Er1 Hg4 Ir3 Sn1 Tb3(010) surface (P1)
functional: ML-DFT (r2SCAN)
workfunction: 3.8 eV

film of Fm-3m HfO2(111) on Pnma SrCaSn(001), lattice match 3
functional: ML-r²SCAN+rVV10
remark: this method failed a lab check
work of interfacial separation: 0.9 J m⁻²

FeRh3Ir (P21/m), Rh and Fe on each other's sites, charge: 0
functional: ML-DFT (r2SCAN)
E_f (close antisite pair): 0.0 eV

SrAgAsO4 (Cmcm), Se on As's site
functional: ML-r²SCAN with HSE06 band edges
remark: further charges may be stable
(+1/0) charge transition level above the VBM: 2.6 eV

film of Ta(110) on LiNbO3(11−20)
functional: ML-r²SCAN+rVV10 with HSE06 band edges
φBn: 0.8 eV

C16H12N2O6Zn (P-1)
functional: ML-hybrid DFT (HSE06)
predicted band gap: 3.7 eV

Ge5 Zr6 (Ibam)
functional: ML-DFT (r2SCAN)
intrinsic resistivity at 300 K: 146 μΩ·cm

PdPb2 on an AlN(10-10) substrate
functional: ML-r²SCAN with HSE06 band edges
remark: this method failed a lab check
φBn: 3.0 eV

La0.5Y0.5Al0.75In0.25O3/Sr0.5Pb0.5Sn0.5Ti0.5O3 on a (001) PbSn0.75Ti0.25O3 substrate
functional: an ML model of a dielectric-dependent hybrid + SOC
remark: this method failed a lab check
electron barrier from the first layer into the second layer: -1.9 eV

amorphous Fe60Pd33Ti7
functional: ML-DFT (r2SCAN)
remark: a learned potential made the glass
density: 8.8 g/cm^3

Ba1 O13 Ti6 (P-1), iron-for-oxygen substitution
functional: an ML model of the study of a defect (r²SCAN, against HSE06's band edges)
remark: further charges may be stable
defect formation energy E_f (EF at midgap, most favorable chemical potentials): -0.6 eV

Ge7 Os3(110) surface (Im-3m)
functional: ML-DFT (r2SCAN)
workfunction: 4.6 eV

glassy ZrO2-MgO-SiO2 (15 mol% MgO and 10 mol% SiO2, balance ZrO2)
functional: ML-DFT (r2SCAN)
remark: a learned potential made the glass
static k value: 20

P4 S8 Si1 (F-43m), silicon-on-phosphorus antisite
functional: ML-r²SCAN+rVV10 with HSE06 band edges
remark: further charges may be stable
(0/-1) charge transition level above the VBM: 1.1 eV

O9 P2 Zr2(001) surface (C2/m), from the bulk band edges
functional: ML-DFT (r2SCAN)
ionization energy: 7.1 eV

Ge1 Hf1 N1 (P-1)
functional: ML-DFT (r2SCAN)
B0: 143 GPa

KTaxSb1−xO3 (x = 0.5)/LaAlO3 on a (001) BiAlO3 substrate
functional: an ML model of a dielectric-dependent hybrid + SOC
remark: this method failed a lab check
hole barrier from the first layer into the second layer: -0.6 eV

Ge1 Mg1 Si3 (Cmcm)
functional: ML-r²SCAN, quasi-harmonic to first order
r²SCAN orientation-averaged coefficient of linear thermal expansion at 300 K: 9 ppm/°C

BiBr3 in bilayer form
functional: ML-r²SCAN+rVV10
remark: this method failed a lab check
interlayer separation energy: 0.18 J m⁻²

HfTi3P2 (I4mm), (112) surface
functional: ML-DFT (r2SCAN)
surface energy per unit area: 2.0 J m⁻²

B1 Hf1(210) surface (Pnma)
functional: ML-RPBE
RPBE adsorption energy of O: -2.3 eV

Br1 Cu6 Lu1 O8 (Fm-3m)
functional: ML-hybrid DFT (HSE06)
predicted band gap: 0.0 eV

Ca5 O14 Tc5 (C2/m), neutral oxygen-site vacancy, O-rich conditions
functional: ML-r²SCAN+U
defect formation enthalpy ΔHf: 4.4 eV

amorphous Ta33Sn32W18Mg17 oxide
functional: ML-r²SCAN+rVV10
remark: a learned potential made the glass
Young's modulus of elasticity: 91 GPa

C2/m TaAs2(100) on I-42d CuGaSe2(101)
functional: ML-r²SCAN+rVV10 with HSE06 band edges
remark: this method failed a lab check
φBn: 0.6 eV

Mg4Zn9Hg3Se16 (I4/mmm), interstitial Hg
functional: ML-hybrid DFT (HSE06)
remark: further charges may be stable
(+1/0) charge transition level above the VBM: 1.5 eV

Rh1 Sc1 (Pm-3m), neutral rhodium-site vacancy, Rh-rich conditions
functional: ML-DFT (r2SCAN)
defect formation enthalpy ΔHf: 2.5 eV

Al5 Cu4 Eu2 (Fmmm)
functional: ML-DFT (r2SCAN)
plasma energy: 3.1 eV

Ni(111) on KTaO3(110) (cubic perovskite structure)
functional: ML-r²SCAN+rVV10
remark: this method failed a lab check
work of separation (WoS): 1.1 J m⁻²

N3 Nb2 Ti2 (Pmma), neutral nitrogen-site vacancy, N-rich conditions
functional: ML-DFT (r2SCAN)
defect formation enthalpy ΔHf: 2.8 eV

PdZnIn2 (P63/mmc)
functional: ML-DFT (r2SCAN)
shear elastic modulus: 30 GPa

largely disordered CaMo on amorphous ZrO2 with 4.5 O/nm² between them
functional: ML-DFT (r2SCAN)
remark: a learned potential made the glass
work per unit area to separate the interface without relaxation: 3.6 J m⁻²